Neural-network predictions (not calculations):

We ran ML-HSE06 + spin-orbit coupling on the junction between Ga₀.₈₁₂₅Al₀.₁₈₇₅As and Ga₀.₉₃₇₅In₀.₀₆₂₅P, pseudomorphic on GaP₀.₆₂₅Sb₀.₃₇₅(001) (remark: this method failed a lab check) and found that its electron barrier from Al₀.₁₈₇₅Ga₀.₈₁₂₅As into In₀.₀₆₂₅Ga₀.₉₃₇₅P is -0.04 eV. We ran ML-DFT-r2SCAN on Ca12Ho3MgB11O34 (space group P-1) (at 300 K) and found that its isotopically pure lattice thermal conductivity is 1.70 W/mK. When molybdenum on the tantalum site (Mo(Ta)) in tantalum palladium selenide Ta₂Pd₃Se₈ (space group No. 55) (in the growth limit that most favours this defect) is calculated with ML-r2SCAN with HSE06 band edges (remark: further charges may be stable), the defect formation energy at mid-gap is 0.39 eV. When a HfN (100) contact to Zn₂Ge (110) [Fm3̄m], coincidence cell 3 is calculated with ML-r2SCAN+rVV10 with HSE06 band edges (remark: this method failed a lab check), the Schottky barrier height for electrons is 0.60 eV. We ran ML-r2SCAN+rVV10 on amorphous zirconium niobium germanium oxide (Nb/(Zr+Nb+Ge) = 0.43, Ge/(Zr+Nb+Ge) = 0.11) (remark: a learned potential made the glass) and found that its density (d) is 4.91 g/cm3. When B₆C₆NSc₇ (space group No. 65) is calculated with ML-DFT-r2SCAN, the predicted band gap is 0.00 eV. We ran ML-r2SCAN+rVV10 on Ca₅P₃O₁₂F (112̄0)/ZnSnAs₂ (100) (remark: this method failed a lab check) and found that its ideal work of separation (W_sep) is 0.59 J/m2. We ran ML-RPBE on the (10-11) surface of Y3Mg2In (space group P-3m1) and found that its CO adsorption energy using the revised PBE functional of Hammer, Hansen and Nørskov is -2.03 eV. We ran ML-r2SCAN+rVV10 on amorphous SrNbON (40.7 at.% Sr, 9.6 at.% Nb, 19.9 at.% O and 29.8 at.% N) (remark: a learned potential made the glass) and found that its density (d) is 4.41 g/cm3. We ran ML-r2SCAN+rVV10 with HSE06 band edges on GdGaO₃ (100) covered by ZnSe (110) (remark: 4f levels left out) and found that its hole barrier from ZnSe into GdGaO₃ is 2.75 eV. When a (102) slab of cesium strontium fluoride CsSrF (space group No. 122) is calculated with ML-DFT-r2SCAN, the workfunction is 2.07 eV. We ran ML-r2SCAN with HSE06 band edges on Ca on Sr's site in BaSr2F6 (space group I4/mmm) (in the growth that favours it most) (remark: further charges may be stable) and found that its defect formation energy at mid-gap is -0.02 eV.